Surrogate-model predictions

FeNi3 (110) (Pm-3m)/RbHoS2 (10-14) (R-3m) / ML-predicted r2SCAN+rVV10 (remark: this method failed a lab check: work of separation) / work of separation: 1.6 J m⁻²
NbIr3 (100) (Pm-3m)/LaZn (100) (Pm-3m) / ML-predicted r2SCAN+rVV10 / work of separation: 4.5 J m⁻²
Pnnm PtGe2(110) on P4/mmm TiAl(001) / ML-predicted r2SCAN+rVV10 / work of separation: 3.7 J m⁻²
Th (100) (Fm-3m)/BaSnF6 (10-10) (R-3) / ML-predicted r2SCAN+rVV10 (remark: this method failed a lab check: work of separation) / work of separation: 2.4 J m⁻²
Cmcm Sr3Sn2O7(100) on F-43m BeTe(100) / ML-predicted r2SCAN+rVV10 / work of separation: 1.7 J m⁻²
Y2BiO2 (101) (I4/mmm)/Ta2N (10-10) (P-31m) / ML-predicted r2SCAN+rVV10 / work of separation: 2.5 J m⁻²
Fe2B (001) (I4/mcm)/Nb3Te (100) (Pm-3n) / ML-predicted r2SCAN+rVV10 / work of separation: 4.4 J m⁻²
Fd-3m HfMo2(111) on I-4 BAsO4(100) / ML-predicted r2SCAN+rVV10 (remark: this method failed a lab check: work of separation) / work of separation: 3.7 J m⁻²
CdS (0001)A (P63mc)/InSe (0001) (P-6m2) / ML-predicted r2SCAN+rVV10 / work of separation: 0.3 J m⁻²
Fm-3m ZrC(100) on P-3m1 SrMg2Bi2(10-11) / ML-predicted r2SCAN+rVV10 (remark: this method failed a lab check: work of separation) / work of separation: 0.9 J m⁻²
Hf3Si2 (100) (P4/mbm)/Be (0001) (P63/mmc) / ML-predicted r2SCAN+rVV10 / work of separation: 2.9 J m⁻²
ScSe (100) (Fm-3m)/Pd (111) (Fm-3m) / ML-predicted r2SCAN+rVV10 / work of separation: 3 J m⁻²